Output of a DFT surrogate (not first-principles results).

compound & space group & functional & interband ε2 at 0.75 eV \\
\hline
tetragonal BaFe4Zn8 & No. 139 & ML-r2SCAN & 46.9 \\
cubic AgGa7Mn7Pt7Si2Ti9 & No. 216 & ML-r2SCAN & 23.8 \\
YRuZn3 & Pm-3m & ML-r2SCAN & 39.7 \\
ScAlBi2 & I-42d & ML-r2SCAN+rVV10 & 11.7 \\
orthorhombic In2Ir3La5 & No. 44 & ML-r2SCAN & 44.0 \\
tetragonal V5W4Zr & No. 123 & ML-r2SCAN & 55 \\
tetragonal AgAu5Ge & No. 123 & ML-r2SCAN & 48.9 \\
MgHfZn17 & R3m & ML-r2SCAN & 81 \\
tetragonal Au5Pd18Pt2Te3Zn3 & No. 119 & ML-r2SCAN & 63 \\
Nb3Sn2GeRu12O6 & R-3m & ML-r2SCAN & 24.7 \\
tetragonal Fe2GaRu3 & No. 123 & ML-r2SCAN & 54 \\
tetragonal BaIrLa2Zr & No. 123 & ML-r2SCAN & 37.3 \\
hexagonal Al3CaCu2 & No. 191 & ML-r2SCAN & 24.2 \\
tetragonal AlCu2Rh3RuY2Zr & No. 99 & ML-r2SCAN & 42.6 \\
rhombohedral O4S3SiY8 & No. 166 & ML-r2SCAN+rVV10 & 28.2 \\
monoclinic C2Ta2W & No. 12 & ML-r2SCAN & 42.8 \\
tetragonal Ir3Lu2Ru & No. 76 & ML-r2SCAN & 70 \\
cubic AuNiV6 & No. 200 & ML-r2SCAN & 70 \\
trigonal ordered Ba0.5Sr0.5IrAs & No. 164 & ML-r2SCAN & 15.8 \\
BaSrTaPd & Cm & ML-r2SCAN+rVV10 & 33.7 \\
tetragonal Bi3InRh4Sr2 & No. 115 & ML-r2SCAN & 44.0 \\
tetragonal BaIn3Zn & No. 107 & ML-r2SCAN & 24.0 \\
trigonal Ag3Au2Sr4 & No. 164 & ML-r2SCAN & 41.5 \\
rhombohedral Cu3La6MgSr2 & No. 166 & ML-r2SCAN & 48.0 \\